Estimated by a model fitted to DFT

surrogate hybrid DFT (HSE06) run on sinoite (Si2N2O), (Cr_{i} + C_{O}) complex (remark: shallow levels aren't counted) finished: trap level E_t − E_v (−/0) = 3.97 eV
ML-estimated DFT (r2SCAN) run on ZnSe [F-43m], Be migration by the interstitial mechanism, zinc-blende, charge +2 finished: migration barrier = 0.64 eV
ML-estimated hybrid DFT (HSE06) run on monoclinic HfO2, (Be_{i} + V_{O}) complex finished: binding energy of the complex (> 0 is attractive) for V_{O} (q = -1) + Be_{i} (q = -1) -> (V_{O}-Be_{i}) (q = -2) = 1.51 eV
ML-hybrid DFT (HSE06) run on 4H-SiC [P63mc, #186], (Pd_{C} + As_{Si}) complex finished: binding energy of the complex (> 0 is attractive) for E_F at midgap = 0.8 eV
surrogate hybrid DFT (HSE06) run on β-Ga2O3, (W_{Ga} + Cl_{O}) complex (remark: shallow levels aren't counted) finished: trap level E_t − E_v (2+/3+) = 1.94 eV
estimated hybrid DFT (HSE06) run on MgO, (Se_{O} + P_{Mg}) complex (remark: shallow levels aren't counted) finished: trap level E_t − E_v (−/+) = 5.13 eV
ML-hybrid DFT (HSE06) run on alpha-Al2O3 [R-3c], Hf on Al's site next to Te on O's site finished: binding energy of the complex (> 0 is attractive) for neutral pair from neutral constituents = 0.63 eV
surrogate hybrid DFT (HSE06) run on cubic Y2O3 [Ia-3], As on Y's site next to Hf on Y's site finished: binding energy of the complex (> 0 is attractive) for As_{Y} (q = 0) + Hf_{Y} (q = +1) -> (As_{Y}-Hf_{Y}) (q = +1) = 0.29 eV
ML-hybrid DFT (HSE06) run on β-Si3N4, (Br_{N} + Al_{Si}) complex (remark: shallow levels aren't counted) finished: trap level E_t − E_v (3−/−) = 5.77 eV
ML-hybrid DFT (HSE06) run on rhombohedral LaAlO3 [R-3c], As on O's site next to W on La's site finished: binding energy of the complex (> 0 is attractive) for As_{O} (q = 0) + W_{La} (q = +2) -> (As_{O}-W_{La}) (q = +2) = 1.75 eV
surrogate hybrid DFT (HSE06) run on monoclinic ZrO2, (Sc_{Zr} + In_{Zr}) complex finished: binding energy of the complex (> 0 is attractive) for In_{Zr} (q = -1) + Sc_{Zr} (q = -1) -> (In_{Zr}-Sc_{Zr}) (q = -2) = -0.14 eV
surrogate hybrid DFT (HSE06) run on MoS2 [P63/mmc], Ta migration by the interstitial mechanism, bulk 2H, charge +3 finished: migration barrier = 1.5 eV
ML-predicted hybrid DFT (HSE06) run on tungstenite (WS2) [P63/mmc, #194], (Se_{S} + P_{W}) complex finished: binding energy of the complex (> 0 is attractive) for neutral pair from neutral constituents = -0.06 eV
estimated hybrid DFT (HSE06) run on zinc-blende Si0.5Ge0.5, (Sn_{Ge} + Bi_{Ge}) complex, ordered alloy finished: binding energy of the complex (> 0 is attractive) for Bi_{Ge} (q = +1) + Sn_{Ge} (q = 0) -> (Bi_{Ge}-Sn_{Ge}) (q = +1) = -0.03 eV
ML-predicted hybrid DFT (HSE06) run on hexagonal La2O3, (Fe_{i} + Hf_{La}) complex (remark: shallow levels aren't counted) finished: trap level E_t − E_v (3+/4+) = 1.5 eV
ML-hybrid DFT (HSE06) run on h-BN [P63/mmc], interstitial B next to interstitial Mn finished: binding energy of the complex (> 0 is attractive) for B_{i} (q = +1) + Mn_{i} (q = +1) -> (B_{i}-Mn_{i}) (q = +2) = 0.24 eV